Machine-learning estimates for possibly hypothetical materials (not first-principles results)

[ML-HSE06] calcium scandium nitride (Ca3ScN3) (P4/mmm), (102) surface plane, from the bulk band edges: ionization energy = 2.77 eV
[ML-HSE06] Tl4ZrTi2O8 (P21/c), (021) surface, from the bulk band edges: ionization energy = 5.90 eV
[ML-HSE06] sodium gold oxide (Na3AuO2) (Ibam), (110) surface plane, from the bulk band edges: ionization energy = 3.02 eV
[ML-HSE06] iron vanadium oxide (FeVO4) (P2/c), (100) surface plane, from the bulk band edges: ionization energy = 8.85 eV